# Neural-network predictions for known or invented materials (not first-principles results)

[ML-r2SCAN] Ca2InBe2 in P4/mbm: ħω_p = 4.4 eV
[ML-HSE06] dysprosium iron molybdenum oxide (Dy₃FeMo₂O₁₂) in C2/c: ion-clamped dielectric constant = 4.3
[ML-r2SCAN] La2W2Si2C in C2/m, Si and La on each other's sites, charge: 0: defect formation energy E_form of a closely spaced antisite pair = 6.0 eV
[ML-r2SCAN] Si4As2W2Au3 in P-3m1, (01-11) surface: workfunction = 4.8 eV
[ML-r2SCAN] palladium bismuth silicide (Pd₂BiSi) in P2₁/m: ħω_p = 5.1 eV
[ML-r2SCAN] Ca₅Au₃–Si (111) interface, with interfacial Ti: γ_int = 0.2 J/m²
[ML-HSE06] magnesium scandium iodide (MgScI₅) in C2/c: ion-clamped dielectric constant = 4.3
[ML-r2SCAN+rVV10] Ca₂N contact to 1L-SnS₂: unrelaxed interfacial cleavage energy = 2.9 J/m²
[ML-r2SCAN+rVV10] Sn (100) on a Ti₂N (111) (anti-rutile structure) substrate (remark: this method failed a lab check): work of separation = 1.9 J/m²
[ML-r2SCAN+rVV10] orthorhombic RuB₂ (110)/tetragonal LaCuOS (102) interface (remark: this method failed a lab check): work of separation = 1.5 J/m²
[ML-r2SCAN] strontium tin phosphide (Sr₃Sn₈P₁₄) in P2₁/c: incompressibility = 45 GPa
[ML-r2SCAN] CaDyScSe4 in Pnma (remark: without LO-TO splitting): highest-frequency Γ mode without LO–TO splitting = 273 1/cm